ML-PBEsol gives Mn3Al17Tc9B5 (P-6c2) an estimated VBM–CBM gap of 0.00 eV. ML-r2SCAN+rVV10 gives melt-quenched amorphous B0.52Na0.38Ba0.1O1.07 (remark: a learned potential made the glass) a modulus of elasticity in tension of 39.6 GPa. ML-r2SCAN+rVV10 gives monolayer Sb2Te3 on Bi(01-12) an unrelaxed work of adhesion of 0.36 J/m². ML-r2SCAN predicts that a neutral Zn-site vacancy in tetragonal BiZnOSe (No. 129) (Zn-rich) has an energy of formation of -0.05 eV. ML-r2SCAN gives GdPtGe (Pnma) a shear modulus G of 57 GPa. ML-r2SCAN with HSE06 band edges predicts that Si on the Ta site in triclinic Bi3TaO7 (No. 2) (optimal growth conditions for forming the defect) (remark: further charges may be stable) has a formation energy (EF = Eg/2) of 1.34 eV. ML-r2SCAN+rVV10 gives the (0001) surface plane of trigonal AgBi5Se2 (No. 164) a vacuum work function of 4.60 eV. ML-r2SCAN predicts that tetragonal Ag11TePd6Au3 (No. 99) has an estimated VBM–CBM gap of 0.00 eV. ML-r2SCAN gives monoclinic Tb8C15N5 (No. 15) a shear modulus G of 70 GPa. ML-r2SCAN gives BaSc3CuIr2Se9 (Cmcm) (remark: without LO-TO splitting) a maximum zone-center phonon frequency (no LO-TO splitting) of 287 cm⁻¹. ML-r2SCANh gives Mg2GeO4 (Pnma) an ion-clamped dielectric constant of 2.91. ML-r2SCAN with HSE06 band edges predicts that ZrC on Si(111), with segregated Ga (remark: this method failed a lab check) has a Schottky barrier to the conduction band of 0.49 eV. ML-r2SCAN predicts that the (201) surface of NpOAt (Cm) has a surface energy per unit area of 0.32 J/m². ML-r2SCAN+rVV10 predicts that melt-quenched amorphous Ga22Ge24S27Sb27 (remark: a learned potential made the glass) has a modulus of elasticity in tension of 51.1 GPa. ML-r2SCAN+rVV10 gives melt-quenched amorphous Si0.83Mg0.17OxNy (N/(N+O) = 0.11) (remark: a learned potential made the glass) a modulus of elasticity in tension of 89 GPa. ML-r2SCAN with HSE06's shift gives amorphous Al61W20La19 oxide (remark: a learned potential made the glass; this method failed a lab check) an estimated Tauc-plot optical bandgap of 4.46 eV.